ML-r²SCAN predicts that Zr6SbP2 (space group #166) has a mean imaginary part of the interband dielectric function from 800 to 2500 nm of 39.8.
ML-r²SCAN gives Ca6Pm3Mg3Sn (space group Imm2) a color coordinate L* of 79.0.
ML-r²SCAN gives IrCu13 (space group #12) a bulk modulus (K) of 174 GPa.
ML-r2SCAN + spin-orbit coupling gives Te2H4N8O6 (space group #2) a SOC-induced conduction-band spin splitting of 0.0 meV.